Approximate values: calculated results with some random noise added.

For trigonal La₂O₂S (01-11) on an orthorhombic AlInN₂ (100) [wurtzite (11-20)] substrate, the valence-band edge of the film above that of the substrate expected from approximate r2SCAN+rVV10 with HSE06 band edges is about -0.65 eV.
According to approximate r2SCAN+rVV10 with HSE06 band edges, the valence-band edge of the film above that of the substrate for orthorhombic Ag₂SiO₃ (011) on a trigonal Te (10-10) substrate equals -1.02 eV.
Method: approximate r2SCAN+rVV10 with HSE06 band edges; property: valence-band edge of the film above that of the substrate; structure: Pnma TaVO5(100) on R-3m Sr3P2O8(01-12); value: about -0.4 eV.
Approximate r2SCAN+rVV10 with HSE06 band edges puts the valence-band edge of the film above that of the substrate for cubic InAs (110) on a cubic RbCaF₃ (110) substrate at about 4.77 eV.
The valence-band edge of the film above that of the substrate that approximate r2SCAN+rVV10 with HSE06 band edges assigns to cubic ZnS (111)A on a trigonal Er₂O₂Se (0001) substrate (remark: 4f levels left out) is -0.6 eV.
For hexagonal CuAlO₂ (10-10) on a cubic MgAl₂O₄ (100) substrate, we find the approximate r2SCAN+rVV10 with HSE06 band edges valence-band edge of the film above that of the substrate to be about 2.9 eV.
The approximate r2SCAN+rVV10 with HSE06 band edges valence-band edge of the film above that of the substrate for Fm-3m PrN(100) on Fm-3m CeO2(110) (remark: 4f levels left out) is 2.23 eV.
